orthorhombic Au₃Bi₂MgSe₄ (No. 59) by ML-r²SCAN+rVV10 => minimum unscreened plasma energy over polarizations 0.88 eV
CaNi2RhB (P4/mmm) by ML-r²SCAN => minimum unscreened plasma energy over polarizations 2.15 eV
tetragonal Ag₆Au₁₂Ca₂PtSr₁₈ (No. 115) by ML-r²SCAN => minimum unscreened plasma energy over polarizations 3.49 eV
tetragonal Al₂Cu₄ScTi (No. 123) by ML-r²SCAN => minimum unscreened plasma energy over polarizations 4.32 eV
Nd5Mn4 (C2/m) by ML-r²SCAN => minimum unscreened plasma energy over polarizations 1.48 eV
Zr3InNi2Si3 (P-62m) by ML-r²SCAN => minimum unscreened plasma energy over polarizations 1.98 eV
tetragonal Sn₄Ti (No. 139) by ML-r²SCAN => minimum unscreened plasma energy over polarizations 3.98 eV
hexagonal Ba₂Hf₁₈IrRh₄Zn₉ (No. 194) by ML-r²SCAN => minimum unscreened plasma energy over polarizations 1.38 eV
Ba4La9Mg3In14 (P4/mmm) by ML-r²SCAN => minimum unscreened plasma energy over polarizations 1.45 eV
hexagonal AgB₂Rh₃ (No. 191) by ML-r²SCAN => minimum unscreened plasma energy over polarizations 4.13 eV
hexagonal Cu₁₃LaPd₃RuZn₁₁ (No. 194) by ML-r²SCAN => minimum unscreened plasma energy over polarizations 3.54 eV
Al3Zn10Ga5 (R-3c) by ML-r²SCAN => minimum unscreened plasma energy over polarizations 5.24 eV
hexagonal Co₃Pt₃Zr₂ (No. 193) by ML-r²SCAN => minimum unscreened plasma energy over polarizations 2.51 eV
Y3Hf4VGaPd5 (P4mm) by ML-r²SCAN => minimum unscreened plasma energy over polarizations 2.02 eV
RbC8 (P6222) by ML-r²SCAN => minimum unscreened plasma energy over polarizations 0.97 eV
Pr5As4Se (Immm) by ML-r²SCAN => minimum unscreened plasma energy over polarizations 2.96 eV
tetragonal Ba₃Cu (No. 123) by ML-r²SCAN => minimum unscreened plasma energy over polarizations 2.45 eV
monoclinic AsInPd₂ (No. 14) by ML-r²SCAN => minimum unscreened plasma energy over polarizations 3.29 eV
rhombohedral NP₃S₃Ti₈ (No. 166) by ML-r²SCAN => minimum unscreened plasma energy over polarizations 2.25 eV
orthorhombic CoGa₄Sc (No. 71) by ML-r²SCAN => minimum unscreened plasma energy over polarizations 2.44 eV
orthorhombic RhSiY₃ (No. 63) by ML-r²SCAN => minimum unscreened plasma energy over polarizations 1.71 eV
monoclinic TeWZr₄ (No. 12) by ML-r²SCAN => minimum unscreened plasma energy over polarizations 2.44 eV
tetragonal AgBa₄Mg₃ (No. 123) by ML-r²SCAN => minimum unscreened plasma energy over polarizations 3.35 eV
hexagonal IrPd₃ (No. 194) by ML-r²SCAN => minimum unscreened plasma energy over polarizations 4.49 eV
tetragonal Ba₂Cr₁₀Mg₂₀Y₃ (No. 139) by ML-r²SCAN => minimum unscreened plasma energy over polarizations 1.30 eV
trigonal Al₄Ge₃Ni₂Zn₂₁ (No. 164) by ML-r²SCAN => minimum unscreened plasma energy over polarizations 4.52 eV
trigonal Ge₄PdPt₃Y₂ (No. 143) by ML-r²SCAN => minimum unscreened plasma energy over polarizations 3.65 eV
monoclinic Ga₈Pd₂Ta (No. 12) by ML-r²SCAN => minimum unscreened plasma energy over polarizations 3.27 eV
hexagonal Ag₃Al₂Sc (No. 194) by ML-r²SCAN => minimum unscreened plasma energy over polarizations 4.24 eV
tetragonal Ca₂Ge₃NNi₄ (No. 99) by ML-r²SCAN => minimum unscreened plasma energy over polarizations 3.56 eV
tetragonal B₂MgRh₅Zr₂ (No. 127) by ML-r²SCAN => minimum unscreened plasma energy over polarizations 1.65 eV
tetragonal AuIr₁₂Y₃ (No. 123) by ML-r²SCAN => minimum unscreened plasma energy over polarizations 3.07 eV